Estimated by a model fitted to DFT

formula, space group, case, functional, remark, thermodynamic charge transition level (+1/0) from the valence band [eV]
zinc-blende GaAs, F-43m, one Ga atom in an interstitial position directly beside a single Nb atom replacing Ga, ML-predicted HSE06, shallow levels aren't counted, 1.32